These notes report only estimates from a machine-learned model of what the named methods would give, not calculations or measurements. Some random noise has been added.

Note on a vacancy of Be next to Ba on Be's site in wurtzite BeO (P63mc): pair binding energy (energy cost of separating the pair) for neutral defects with ML-hybrid DFT (HSE06) is 2.5 eV.
Evaluating the neutral-pair binding energy for a defect pair in monolayer MoTe2 with the V_Te defect next to the B_Te substitutional defect with ML-hybrid DFT (HSE06) gives 0.1 eV.
At the ML-hybrid DFT (HSE06) level, the binding energy (isolated defects minus complex) for neutral pair from neutral constituents for a vacancy of Sc next to W on Sc's site in cubic Sc2O3 (Ia-3) is 3.8 eV.
Within the ML-hybrid DFT (HSE06) approximation, the pair binding energy (> 0 is attractive) for neutral pair from neutral constituents for the Br_P–Auᵢ complex in zinc-blende gallium(III) phosphide (F4̄3m) takes the value 1.3 eV.
